Estimates for ideal, clean interfaces

lead chlorofluoride (001)/copper(I) sulfide (101) stack | ML-estimated r2SCAN+rVV10 | W$_{sep}$: 0.37 J m-2
bismuth ruthenate (100)/Ba$_2$OTe(001) stack | ML-estimated r2SCAN+rVV10 (remark: this method failed a lab check: work of separation) | W$_{sep}$: 1.13 J m-2
diiridium phosphide (111)/zinc metavanadate (001) stack | ML-estimated r2SCAN+rVV10 (remark: this method failed a lab check: work of separation) | W$_{sep}$: 1.04 J m-2
Im-3m Fe(110) on Pmn21 Cu2HgSiS4(110) | ML-estimated r2SCAN+rVV10 (remark: this method failed a lab check: work of separation) | W$_{sep}$: 1.85 J m-2
Pnma BaH2(100) on I4/mmm SnF4(001) | ML-estimated r2SCAN+rVV10 | W$_{sep}$: 1 J m-2
hafnium dodecaboride (111)/potassium(110) stack | ML-estimated r2SCAN+rVV10 | W$_{sep}$: 1.62 J m-2
iron palladium (101)/platinum manganese (101) stack | ML-estimated r2SCAN+rVV10 | W$_{sep}$: 3.73 J m-2
CoPt(101)/cubic tantalum nitride (100) stack | ML-estimated r2SCAN+rVV10 | W$_{sep}$: 3.54 J m-2
platinum diselenide (0001)/tantalum(100) stack | ML-estimated r2SCAN+rVV10 | W$_{sep}$: 2.98 J m-2
cuprous oxide (111)/cobalt(II) oxide (100) stack | ML-estimated r2SCAN+rVV10 | W$_{sep}$: 1.28 J m-2
lead(111) on A-type sesquioxide-type lanthanum oxide (0001) | ML-estimated r2SCAN+rVV10 (remark: this method failed a lab check: a work of adhesion's change between two substrates) | W$_{sep}$: 0.42 J m-2
iron platinum (101)/A15 tungsten(111) stack | ML-estimated r2SCAN+rVV10 | W$_{sep}$: 4.75 J m-2
HoTl(110)/nickel(110) stack | ML-estimated r2SCAN+rVV10 | W$_{sep}$: 3.46 J m-2
YNiSb(110)/RbO(011) stack | ML-estimated r2SCAN+rVV10 | W$_{sep}$: 0.71 J m-2
YRh$_2$(100)/Cd$_2$GeAs$_4$(001) stack | ML-estimated r2SCAN+rVV10 (remark: this method failed a lab check: work of separation) | W$_{sep}$: 2.69 J m-2
indium antimonide (110)/barium magnesium fluoride (010) stack | ML-estimated r2SCAN+rVV10 | W$_{sep}$: 0.21 J m-2
niobium diboride (11-20)/sodium chloride (100) stack | ML-estimated r2SCAN+rVV10 (remark: this method failed a lab check: work of separation) | W$_{sep}$: 0.44 J m-2
tantalum diarsenide (10-1)/BaPd(010) stack | ML-estimated r2SCAN+rVV10 | W$_{sep}$: 1.53 J m-2
scandium trialuminide (100)/Pd$_4$Se(110) stack | ML-estimated r2SCAN+rVV10 | W$_{sep}$: 4.87 J m-2
Fm-3m Al(100) on Cmcm Pd3S(001) | ML-estimated r2SCAN+rVV10 | W$_{sep}$: 3.36 J m-2
titanium(10-10)/tin selenide (111) [Cmcm] stack | ML-estimated r2SCAN+rVV10 (remark: this method failed a lab check: work of separation) | W$_{sep}$: 3.3 J m-2
ZrIr$_3$(110)/Ba$_3$SnO(100) stack | ML-estimated r2SCAN+rVV10 | W$_{sep}$: 2.89 J m-2
molybdenum(110)/zinc antimonate (100) stack | ML-estimated r2SCAN+rVV10 (remark: this method failed a lab check: work of separation) | W$_{sep}$: 3.97 J m-2
tantalum trisulfide (10-2)/diplatinum silicide (101) stack | ML-estimated r2SCAN+rVV10 | W$_{sep}$: 0.76 J m-2